Machine-learning estimates, not calculations

Within ML-r2SCAN+rVV10, cubic YMg(100) on top of Cu3Au-type PaIr₃(100) is found to have an ideal work of separation of 4.3 J m-2. Within ML-r2SCAN+rVV10, P63/mmc WB2(0001) on P-3c1 Mg4Ta2O9(0001) (remark: this method failed a lab check: work of separation) is found to have an ideal work of separation of 2.19 J m-2. Within ML-r2SCAN+rVV10, I4/mcm W2B(101) on I4/mmm RbAgO(110) (remark: this method failed a lab check: work of separation) is found to have an ideal work of separation of 1.38 J m-2. Within ML-r2SCAN+rVV10, orthorhombic RuSb₂(010) on top of monoclinic ZnWO₄(110) is found to have an ideal work of separation of 0.84 J m-2. Within ML-r2SCAN+rVV10, AuCu3-type TmIn₃(100) on top of tetragonal SnO₂(100) (remark: this method failed a lab check: work of separation) is found to have an ideal work of separation of 2.42 J m-2. Pm-3m KMgF3(100) on F-43m YNiSb(100) was studied in ML-r2SCAN+rVV10, where its ideal work of separation equals 0.65 J m-2. Within ML-r2SCAN+rVV10, cubic TiIr₃(110) on top of cubic GaSb(110) (remark: this method failed a lab check: work of separation) is found to have an ideal work of separation of 2.99 J m-2. Pm-3m PrHg(111) on Im-3m Nb(100) was studied in ML-r2SCAN+rVV10, where its ideal work of separation equals 2.53 J m-2. TiSi₂(010) [Cmcm] on top of tetragonal Ag₂BaGeS₄(001) was studied in ML-r2SCAN+rVV10 (remark: this method failed a lab check: work of separation), where its ideal work of separation equals 1.43 J m-2. Within ML-r2SCAN+rVV10, CrB-type NiB(010) on top of fcc Ag(111) is found to have an ideal work of separation of 2.25 J m-2. Within ML-r2SCAN+rVV10, Pm-3m Ti3AlN(100) on Fm-3m NaI(100) (remark: this method failed a lab check: work of separation) is found to have an ideal work of separation of 0.41 J m-2. cubic LaSn₃(110) on top of fcc Pt(110) was studied in ML-r2SCAN+rVV10, where its ideal work of separation equals 3.81 J m-2. Within ML-r2SCAN+rVV10, Fm-3m CoSi2(110) on Cmc21 Ca3Ti2O7(100) (remark: this method failed a lab check: work of separation) is found to have an ideal work of separation of 1.05 J m-2. Within ML-r2SCAN+rVV10, orthorhombic SiS₂(010) on top of tetragonal ZrO₂(001) is found to have an ideal work of separation of 0.23 J m-2. Within ML-r2SCAN+rVV10, TiSi₂(021) [Cmcm] on top of B2 VTc(111) is found to have an ideal work of separation of 4.61 J m-2. WC-type MoP(0001) on top of α-Pa(110) was studied in ML-r2SCAN+rVV10, where its ideal work of separation equals 5.03 J m-2. tetragonal ZrSiSe(001) on top of hexagonal MgTe(101̄0) was studied in ML-r2SCAN+rVV10 (remark: this method failed a lab check: work of separation), where its ideal work of separation equals 0.3 J m-2. Within ML-r2SCAN+rVV10, P63/mmc Nb2AlC(0001) on R-3c LaAlO3(01-12) (remark: this method failed a lab check: work of separation) is found to have an ideal work of separation of 1.73 J m-2. Within ML-r2SCAN+rVV10, SrVO₃(110) (cubic perovskite structure) covered by Y(0001) (remark: this method has passed no lab check, and failed one on pairs that react) is found to have an ideal work of separation of 2.71 J m-2. Within ML-r2SCAN+rVV10, fcc Ni(100) on top of tetragonal Sr₂TiO₄(001) (remark: this method failed a lab check: work of separation) is found to have an ideal work of separation of 0.91 J m-2. cubic ScNiSb(110) on top of cubic ZnS(110) was studied in ML-r2SCAN+rVV10, where its ideal work of separation equals 1.1 J m-2. CsCl-type YbIn(100) on top of tetragonal Ba₂CaWO₆(001) was studied in ML-r2SCAN+rVV10 (remark: this method failed a lab check: work of separation), where its ideal work of separation equals 1.66 J m-2. Within ML-r2SCAN+rVV10, cubic PdCu₃(111) on top of orthorhombic ZrGe₂(010) is found to have an ideal work of separation of 3.1 J m-2. Within ML-r2SCAN+rVV10, trigonal ZrTe₂(0001) on top of orthorhombic Ge₂ON₂(010) (remark: this method failed a lab check: work of separation) is found to have an ideal work of separation of 0.31 J m-2.